Calculated results with some random noise added

## bixbyite In2O3, nearest-neighbor pair of a N atom occupying an O site and Al at an In site
approximate HSE06 results
remark: the host may rearrange around Al_In–N_O(+3)
ε(+3/+2) referenced to the valence band edge: 1.17 eV

## hafnon, HfSiO4, Al_Si substitution paired with a missing O atom
approximate HSE06 results
ε(+1/0) referenced to the valence band edge: 4.07 eV

## monoclinic ZrO2, nearest-neighbor pair of Y on the Zr site and Mg replacing a Zr atom
approximate HSE06 results
remark: the host may rearrange around Mg_Zr–Y_Zr(+2); the host may rearrange around Mg_Zr–Y_Zr(+1)
transition level for +2/+1 relative to the VBM: 0.57 eV

## zinc-blende GaAs, V_Ga vacancy
approximate HSE06 results
remark: v_Ga can rearrange into a lower defect
ε(0/-1) − E_V: 0.42 eV

## baddeleyite-type HfO2, Sc_Hf-Si_Hf pair
approximate HSE06 results
remark: some electrons of Sc_Hf–Si_Hf(-3) may be the host's own
ε(-2/-3) referenced to the valence band edge: 4.92 eV

## zinc-blende InP, V_P defect immediately neighbouring a single Cd atom replacing In
approximate HSE06 results
position of the +2/0 level above the VBM: 0.63 eV

## wurtzite AlN, first-neighbour pair formed by a vacancy on the N sublattice and the Al monovacancy
approximate HSE06 results
position of the +3/+2 level above the VBM: -0.03 eV

## zinc-blende ZnSe, nearest-neighbor pair of a V_Se vacancy and an Al_Zn substitution
approximate HSE06 results
remark: the host may rearrange around Al_Zn–v_Se(-1)
transition level above valence band (+1/-1): 2.11 eV